Neural-network predictions (not first-principles results).

With ML-r2SCAN, we obtain for tetragonal Zr₄CoSi (#97) an imaginary part of the dielectric constant due to interband transitions at 0.75 eV of 69. With ML-r2SCAN, we obtain for orthorhombic Cu₄Sn₅Ir₈Ru₂ (#71) an imaginary part of the dielectric constant due to interband transitions at 0.75 eV of 49.1. With ML-r2SCAN, we obtain for orthorhombic Pd₃RuZn₄ (#47) an imaginary part of the dielectric constant due to interband transitions at 0.75 eV of 31.9. Calculations on orthorhombic Ta₃Ir₁₂Ge₂ (#38) with ML-r2SCAN yield an imaginary part of the dielectric constant due to interband transitions at 0.75 eV of 45.0. Calculations on ZrFe4P12 (Im-3) with ML-r2SCAN yield an imaginary part of the dielectric constant due to interband transitions at 0.75 eV of 6.0. With ML-r2SCAN, we obtain for La2Pd4NiZn3 (P-4m2) an imaginary part of the dielectric constant due to interband transitions at 0.75 eV of 56. Calculations on Ag2Sr3Sn (Cmcm) with ML-r2SCAN yield an imaginary part of the dielectric constant due to interband transitions at 0.75 eV of 27.0. Calculations on tetragonal CaCs₆ (#125) with ML-r2SCAN yield an imaginary part of the dielectric constant due to interband transitions at 0.75 eV of 8.2. Calculations on monoclinic Zr₂RhSi (#11) with ML-r2SCAN yield an imaginary part of the dielectric constant due to interband transitions at 0.75 eV of 43.1. Calculations on monoclinic CuInGa₃ (#11) with ML-r2SCAN yield an imaginary part of the dielectric constant due to interband transitions at 0.75 eV of 121. Calculations on orthorhombic Rh₂CuZn (#65) with ML-r2SCAN yield an imaginary part of the dielectric constant due to interband transitions at 0.75 eV of 49.4. With ML-r2SCAN, we obtain for orthorhombic MnIr₅ (#65) an imaginary part of the dielectric constant due to interband transitions at 0.75 eV of 112. With ML-r2SCAN, we obtain for monoclinic TcNiAsP₂ (#6) an imaginary part of the dielectric constant due to interband transitions at 0.75 eV of 19.3. With ML-r2SCAN, we obtain for LiIrPt (I4mm) an imaginary part of the dielectric constant due to interband transitions at 0.75 eV of 56. With ML-r2SCAN, we obtain for ZrPtBi (I4/mmm) an imaginary part of the dielectric constant due to interband transitions at 0.75 eV of 30.2. With ML-r2SCAN, we obtain for rhombohedral Er₄Mg₇TiGa₁₂Ni (#148) an imaginary part of the dielectric constant due to interband transitions at 0.75 eV of 66.